Machine-learning estimates, not calculations

With ML-estimated r2SCAN+rVV10, we obtain for Ccce AuSn4(010) on Fm-3m LaTe(100) a work of interfacial separation of 1.3 J m⁻². Calculations on P63/mmc TiSe(10-10) on Pbcn V2C(111) with ML-estimated r2SCAN+rVV10 yield a work of interfacial separation of 3.2 J m⁻². With ML-estimated r2SCAN+rVV10, we obtain for Pnma ZrGe(110) on Cmcm ZrSi2(021) a work of interfacial separation of 2.4 J m⁻². With ML-estimated r2SCAN+rVV10, we obtain for R-3m LiPb(10-11) on Pm-3m LaPb3(100) a work of interfacial separation of 1.4 J m⁻². Calculations on orthorhombic LaRh(001) on an orthorhombic SnS(100) substrate with ML-estimated r2SCAN+rVV10 (remark: this method failed a lab check: work of separation) yield a work of interfacial separation of 1.5 J m⁻². With ML-estimated r2SCAN+rVV10, we obtain for tetragonal SnF4(001) on a cubic ZnSe(100) substrate a work of interfacial separation of 0.5 J m⁻². Calculations on perovskite GdScO3(001) on a rhombohedral CaCN2(11-20) substrate with ML-estimated r2SCAN+rVV10 yield a work of interfacial separation of 1.5 J m⁻². With ML-estimated r2SCAN+rVV10, we obtain for P41212 TeO2(101) on P3121 GaAsO4(0001) a work of interfacial separation of 1.3 J m⁻². Calculations on Ca(001) on Sc2Si2O7(110) with ML-estimated r2SCAN+rVV10 (remark: this method failed a lab check: a work of adhesion's change between two substrates) yield a work of separation (WoS) of 1 J m⁻². With ML-estimated r2SCAN+rVV10, we obtain for D0a TaNi3(001) on a tetragonal Nb3B2(100) substrate a work of interfacial separation of 4.9 J m⁻². With ML-estimated r2SCAN+rVV10, we obtain for cubic BaS(100) on a hexagonal K3Bi(0001) substrate a work of interfacial separation of 0.3 J m⁻². Calculations on cubic LaSb(100) on a half-Heusler YPtSb(100) substrate with ML-estimated r2SCAN+rVV10 (remark: this method failed a lab check: work of separation) yield a work of interfacial separation of 1.9 J m⁻². Calculations on rhombohedral LiRhO2(10-14) on a tetragonal ScPO4(110) substrate with ML-estimated r2SCAN+rVV10 yield a work of interfacial separation of 0.9 J m⁻². With ML-estimated r2SCAN+rVV10, we obtain for I41md TaAs(001) on Fm-3m La(100) a work of interfacial separation of 3.4 J m⁻². With ML-estimated r2SCAN+rVV10, we obtain for cubic Ti2C(100) on a tetragonal Ba2CaWO6(001) substrate (remark: this method failed a lab check: work of separation) a work of interfacial separation of 3 J m⁻². With ML-estimated r2SCAN+rVV10, we obtain for P42/mnm RuO2(101) on Fd-3m LiGa(111) a work of interfacial separation of 2 J m⁻². With ML-estimated r2SCAN+rVV10, we obtain for monoclinic YTaO4(010) on a tetragonal HfO2(100) substrate a work of interfacial separation of 1.8 J m⁻². With ML-estimated r2SCAN+rVV10, we obtain for monoclinic HfSe3(10-1) on a cubic CdTe(110) substrate a work of interfacial separation of 0.2 J m⁻². With ML-estimated r2SCAN+rVV10, we obtain for Pt3Sn(111) on RuB2(210) (remark: this method has passed no lab check, and failed one on pairs that react) a work of separation (WoS) of 3.2 J m⁻². Calculations on tetragonal MgF2(101) on a TiSi2-type RuAl2(001) substrate with ML-estimated r2SCAN+rVV10 yield a work of interfacial separation of 0.8 J m⁻². Calculations on CsCl-type TbZn(111) on a xenotime TbPO4(110) substrate with ML-estimated r2SCAN+rVV10 (remark: this method failed a lab check: work of separation) yield a work of interfacial separation of 1.5 J m⁻². With ML-estimated r2SCAN+rVV10, we obtain for Mn5Si3-type Y5Si3(10-10) on a rhombohedral Ni3Se2(10-11) substrate a work of interfacial separation of 2.4 J m⁻². With ML-estimated r2SCAN+rVV10, we obtain for B2 TiRe(100) on a monoclinic ScNbO4(11-1) substrate (remark: this method failed a lab check: work of separation) a work of interfacial separation of 2.3 J m⁻². With ML-estimated r2SCAN+rVV10, we obtain for hexagonal Pr(0001) on an orthorhombic RbO(011) substrate (remark: this method failed a lab check: work of separation) a work of interfacial separation of 0.4 J m⁻². With ML-estimated r2SCAN+rVV10, we obtain for monoclinic Nb2Se(001) on a trigonal HfTe2(0001) substrate a work of interfacial separation of 0.6 J m⁻². Calculations on perovskite Ti3AlC(100) on a L12 ThRh3(100) substrate with ML-estimated r2SCAN+rVV10 yield a work of interfacial separation of 6.7 J m⁻². Calculations on I4/mmm In(001) on Fm-3m HfC(100) with ML-estimated r2SCAN+rVV10 yield a work of interfacial separation of 1.6 J m⁻². With ML-estimated r2SCAN+rVV10, we obtain for rhombohedral Ti2O3(0001) on a hexagonal Ru(0001) substrate a work of interfacial separation of 2.9 J m⁻². Calculations on hexagonal Ru(0001) on a C49 ZrSi2(021) substrate with ML-estimated r2SCAN+rVV10 yield a work of interfacial separation of 4.2 J m⁻². Calculations on cubic CsPbCl3(110) on an α-SrTa2O6(001) substrate with ML-estimated r2SCAN+rVV10 yield a work of interfacial separation of 0.6 J m⁻². With ML-estimated r2SCAN+rVV10, we obtain for Ce(111) on Mo2B(101) (remark: this method has passed no lab check, and failed one on pairs that react) a work of separation (WoS) of 3.7 J m⁻². Calculations on cubic LaPd3(100) on a wurtz-stannite AgCd2GaS4(100) substrate with ML-estimated r2SCAN+rVV10 (remark: this method failed a lab check: work of separation) yield a work of interfacial separation of 1.8 J m⁻².